ML-r2SCAN predicts that SrSn2Ga5 (Immm) has a hydrostatic bulk modulus of 47 GPa.
ML-r²SCAN shifted to the HSE06 gap gives Li6La2Al5AgS14 (I4/mmm) an onset of direct absorption at 1 per μm of 3.7 eV.
ML-r2SCAN predicts that FrIn(SeO4)2 (R-3) (at 300 K) has a lattice thermal conductivity in 100 nm grains of 0.9 W/(m K).
ML-r2SCAN gives PrNiSi (Pnma) (remark: 4f moments left out) a magnetic moment of 0.00 μB per atom.